Neural-network predictions for materials that may not exist.

When Ga3TaN4 (P63/mmc) is calculated with ML-r2SCAN, quasi-harmonic to first order, the α_V/3 at 300 K (r2SCAN) is 7.0 ppm/°C.
When HfGe (Pnma) is calculated with ML-r2SCAN, the orientation-averaged linear expansion coefficient α(300 K) is 9.1 ppm/°C.